| Compound | Symmetry | Functional | Mean linear thermal expansion at 300 K [ppm/K] |
|---|---|---|---|
| La$_{8}$Te$_{7}$Pd$_{4}$S | F$\bar{4}$3m | ML-r2SCAN | 13 |